Machine-learning estimates, not calculations

When a Fe atom occupying a Ga site paired with interstitial Ga in wurtzite GaN in P63mc is calculated with ML-HSE06, the binding energy in the neutral charge state is 2.39 eV. When the Be_i-Cu_i complex in diamond is calculated with estimated HSE06, the binding energy (positive if they attract) (Be_i(0) + Cu_i(-1) → Be_i–Cu_i(-1)) is 1.4 eV. When Se on the O site next to a N_i interstitial in monoclinic HfO2 is calculated with ML-estimated HSE06, the pair binding energy at total charge +5 is -0.33 eV. When a B vacancy beside substitutional Ga on the N sublattice in bulk hexagonal BN is calculated with ML-HSE06, the binding energy (positive if they attract) (between neutral defects) is 8.01 eV. We ran surrogate HSE06 on a complex of a Mg_Si substitution and the zirconium vacancy in ZrSiO4 in I41/amd and found that its pair binding energy at total charge +2 is 1.93 eV. When P on C's site next to interstitial Fe in 4H-SiC is calculated with ML-HSE06, the binding energy (attraction positive) for P_C(+1) + Fe_i(0) → P_C–Fe_i(+1) is 0.13 eV. We ran ML-HSE06 on a nearest-neighbor pair of a P_Ga substitution and Al in place of one Ga atom in β-Ga2O3 and found that its binding energy evaluated at the host's own trapped hole's level is 0.03 eV. We ran estimated HSE06 on Sn substituting for Si adjacent to an extra F atom between lattice sites in orthorhombic Si2N2O and found that its E_B (neutral) is 0.62 eV. When the Nb_In-S_O pair in cubic In2O3 is calculated with ML-HSE06, the binding energy (positive if they attract) (Nb_In(+2) + S_O(+2) → Nb_In–S_O(+4)) is -1.12 eV. We ran ML-predicted HSE06 on gallium in place of one aluminum atom paired with indium replacing an aluminum atom in θ-Al2O3 and found that its defect-pair binding energy for Ga_Al(0) + In_Al(+1) → Ga_Al–In_Al(+1) is 0.01 eV. When a complex of Hf in place of one B atom and a Li_i interstitial in cubic BAs is calculated with ML-HSE06, the pair binding energy (Hf_B(+1) + Li_i(+1) → Hf_B–Li_i(+2)) is -0.13 eV. We ran ML-estimated HSE06 on substitutional zirconium on the hafnium sublattice paired with an extra, interstitial zirconium atom in Hf0.5Zr0.5O2 in hafnia's polar orthorhombic form, with Hf and Zr in alternate (001) planes and found that its binding energy of the neutral pair is 0.77 eV.